Machine-learning estimates (not simulated directly).

| Crystal | Method | Remark | Elastic modulus [GPa] |
|---|---|---|---|
| amorphous Fe0.81Co0.11Hf0.04P0.04 alloy | ML-r2SCAN | a learned potential made the glass; the modulus is about 15% above a fully relaxed glass's | 146 |
| a-As0.16Sb0.43Se0.41 | ML-r²SCAN+rVV10 | a learned potential made the glass | 22.7 |
| amorphous Ca73Ti17Fe10 | ML-r2SCAN | a learned potential made the glass; the modulus is about 15% above a fully relaxed glass's | 20.5 |
| a-Sr0.42Sb0.07Te0.36S0.15 | ML-r²SCAN+rVV10 | a learned potential made the glass | 32.0 |
| a-HfSiZrOxNy (Hf:Si:Zr = 55:38:7, O:N = 50:50) | ML-r²SCAN+rVV10 | a learned potential made the glass | 155 |
| a-Ge0.17Si0.33Te0.13Se0.37 | ML-r²SCAN+rVV10 | a learned potential made the glass | 28.3 |
| a-In0.25As0.31Te0.44 | ML-r²SCAN+rVV10 | a learned potential made the glass | 26.5 |
| a-SiBAlOxNy (Si:B:Al = 86:7:7, O:N = 70:30) | ML-r²SCAN+rVV10 | a learned potential made the glass | 113 |
| a-Se–S (80 at.% Se and 20 at.% S) | ML-r²SCAN+rVV10 | a learned potential made the glass | 10.8 |
| amorphous N61Hf22H17 at 2.679 g/cm³ | ML-r²SCAN+rVV10 | a learned potential made the glass | 231 |
| a-Al0.53Te0.47 | ML-r²SCAN+rVV10 | a learned potential made the glass | 40.8 |
| a-Zn0.7Sn0.2Ga0.1O1.25 | ML-r²SCAN+rVV10 | a learned potential made the glass | 105 |
| amorphous Sn53Zn25Ge22 oxide | ML-r²SCAN+rVV10 | a learned potential made the glass | 108 |
| amorphous Ge28S37Se35 | ML-r²SCAN+rVV10 | a learned potential made the glass | 13.2 |
| amorphous Al47Mg27Ti15Hf11 oxide | ML-r²SCAN+rVV10 | a learned potential made the glass | 138 |
| a-Hf0.48P0.39Te0.13 | ML-r²SCAN+rVV10 | a learned potential made the glass | 100 |
| amorphous Sb23Ge23S19Te35 | ML-r²SCAN+rVV10 | a learned potential made the glass | 24.1 |
| amorphous Ba33S23Se44 | ML-r²SCAN+rVV10 | a learned potential made the glass | 27.2 |
| amorphous Fe0.86B0.09P0.05 alloy | ML-r2SCAN | a learned potential made the glass; the modulus is about 15% above a fully relaxed glass's | 152 |
| a-Si0.7La0.2B0.1O1.85 | ML-r²SCAN+rVV10 | a learned potential made the glass | 61 |
| a-AlSiHfOxNy (Al:Si:Hf = 59:24:17, O:N = 50:50) | ML-r²SCAN+rVV10 | a learned potential made the glass | 180 |
| amorphous Si67B33 at 2.165 g/cm³ | ML-r²SCAN+rVV10 | a learned potential made the glass | 120 |
| a-La0.58Al0.23Zr0.19O1.595 | ML-r²SCAN+rVV10 | a learned potential made the glass | 94 |
| amorphous Ge17Si23Te36Se24 | ML-r²SCAN+rVV10 | a learned potential made the glass | 19.2 |
| amorphous Ta72Ga21Sr7 oxide | ML-r²SCAN+rVV10 | a learned potential made the glass | 86 |
| amorphous Cu55Y45 | ML-r2SCAN | a learned potential made the glass; the modulus is about 15% above a fully relaxed glass's | 48.2 |
| amorphous Si54K26Na11Li9 oxide | ML-r²SCAN+rVV10 | a learned potential made the glass | 41.1 |
| a-Hf0.47Zr0.32Ca0.21O1.79 | ML-r²SCAN+rVV10 | a learned potential made the glass | 125 |
| amorphous Co0.78Ta0.15Si0.04B0.03 alloy | ML-r2SCAN | a learned potential made the glass; the modulus is about 15% above a fully relaxed glass's | 169 |
| amorphous In61Sn23Al16 oxide | ML-r²SCAN+rVV10 | a learned potential made the glass | 117 |
| a-AlScSiOxNy (Al:Sc:Si = 59:34:7, O:N = 89:11) | ML-r²SCAN+rVV10 | a learned potential made the glass | 143 |
| a-SiAlBOxNy (Si:Al:B = 68:26:6, O:N = 50:50) | ML-r²SCAN+rVV10 | a learned potential made the glass | 166 |